Neural-network predictions for known or invented materials (not calculations)

When orthorhombic MgB₇(010)/orthorhombic CaB₂O₄(101) is calculated with ML-r2SCAN+rVV10 with HSE06 band edges, the conduction band offset (MgB₇ relative to CaB₂O₄) is -1.1 eV.